Output of a DFT surrogate

We ran ML-r²SCAN on Fe on an a-HfO2 substrate (remark: a learned potential made the glass) and found that its work per unit area to separate the interface without relaxation is 2.38 J/m2.
When W3Bi on amorphous ZrO2 is calculated with ML-r²SCAN (remark: a learned potential made the glass), the work per unit area to separate the interface without relaxation is 0.37 J/m2.
We ran ML-r²SCAN on Ta3Ni on an a-SiO2 substrate (remark: a learned potential made the glass) and found that its work per unit area to separate the interface without relaxation is 2.08 J/m2.
We ran ML-r²SCAN on crystalline Zr3AlC4 on an a-HfO2 substrate, with 4.5 O/nm² at the interface (remark: a learned potential made the glass) and found that its work per unit area to separate the interface without relaxation is 3.39 J/m2.
When crystalline Nb3YN4 on an a-Al2O3 substrate, with 4.5 O/nm² at the interface is calculated with ML-r²SCAN (remark: a learned potential made the glass), the work per unit area to separate the interface without relaxation is 4.03 J/m2.
We ran ML-r²SCAN on crystalline TiYC2 on an a-SiO2 substrate (remark: a learned potential made the glass) and found that its work per unit area to separate the interface without relaxation is 2.76 J/m2.
When crystalline Mo3TaC4 on an a-Al2O3 substrate, with 4.5 O/nm² at the interface is calculated with ML-r²SCAN (remark: a learned potential made the glass), the work per unit area to separate the interface without relaxation is 2.19 J/m2.
When crystalline Hf3Zn on an a-Al2O3 substrate, with 7 O/nm² at the interface is calculated with ML-r²SCAN (remark: a learned potential made the glass), the work per unit area to separate the interface without relaxation is 2.75 J/m2.